# Values estimated by a neural network for known or invented materials

formula  space group  method  E$_g$ (r2SCAN+SOC) [eV]
Na$_2$WTeO$_7$  Ama2  ML-r²SCAN with spin–orbit coupling  3.0
C6H18F4HfP2  P21/c  ML-r²SCAN with spin–orbit coupling  5.5
BaNaSr$_3$Ag$_3$O$_6$  P6$_3$/mmc  ML-r²SCAN with spin–orbit coupling  2.5
ZnP$_4$  P2$_1$/c  ML-r²SCAN with spin–orbit coupling  0.4
Li$_{18}$H$_6$F$_{18}$N$_2$  P$\bar{1}$  ML-r²SCAN with spin–orbit coupling  5.8
CsLi$_2$TaPtS$_6$  P2$_1$/m  ML-r²SCAN with spin–orbit coupling  1.5
Mg$_2$As$_3$Cl  C2/c  ML-r²SCAN with spin–orbit coupling  1.3
C$_{10}$H$_6$Cl$_2$O$_2$S$_3$  P$\bar{1}$  ML-r²SCAN with spin–orbit coupling  2.0